Estimates, from a fitted model

Columns: ML-estimated ΔH_f [eV per atom]; ML-estimated thermal conductivity k [W/(cm K)]; ML-estimated Debye θ [kelvin]; ML-estimated rigidity modulus [GPa]
NaBrO2Cl2 -0.67 0.0081 182 6.8
HfV2Se7 (hafnium vanadium selenide) (Pa-3, #205) -0.87 0.0118 187 16.2
Nb5P4 (niobium phosphide) -0.92 0.143 462 98
ErS2 (erbium sulfide) -1.93 0.0257 305 49.0
NbZn5 -0.17 0.327 348 61
intermetallic NbAl -0.39 0.323 446 82
Pd3F2 (palladium fluoride) -0.77 0.199 241 28.1
NF3 -0.56 0.0202 139 2.87
Si4Pd17 -0.46 0.354 279 55
H15.5O19.75Ru1.6Se3Ti0.4 (P21/c) -1.04 0.0167 334 14.2
Cd(NaO)2 -1.45 0.0466 381 34.1
Cu0.1392Ag0.7888Na2.07YBr6 -1.71 0.00452 156 7.9
InClO (Pmmn, #59) -1.70 0.066 246 21.6
intermetallic HfCo1.96Au1.04 -0.40 0.318 321 82
Cs2IrO3 (cesium iridium oxide) -1.33 0.0148 180 16.3
Na0.9Rb0.1LaO2 (sodium rubidium lanthanum oxide) (R-3m, #166) -2.95 0.0243 370 42.8
GeCl2 (P-3m1) -0.90 0.0173 184 9.2
V2S5 (vanadium sulfide) (P2_12_12_1, #19) -0.82 0.0325 310 22.3
La2SeO6 -2.68 0.0323 373 45.4
CsHgBi2Br8 (cesium mercury bismuth bromide) -0.94 0.00266 107 6.4
WSO3 -1.58 0.0365 237 19.5
InCu3 -0.06 1.16 267 38.0
In8Se3 (indium selenide) -0.30 0.140 173 17.0
K3.92Na0.08Ge23 (potassium sodium germanide) -0.07 0.086 273 29.5
intermetallic Y3Ni4 -0.44 0.108 269 29.0
LaGe3 -0.58 0.180 288 37.8
ZnO0.94Se0.06 -1.75 0.146 410 42.6
K2Se2 (potassium selenide) -1.10 0.0110 188 8.7
InCl3 (indium chloride) -1.40 0.0169 166 7.8
intermetallic Lu5Sn3 -0.75 0.0463 232 46.6
Na2NbF7 (sodium niobium fluoride) -3.21 0.0156 304 15.9
HO3Cl -0.28 0.0163 239 7.4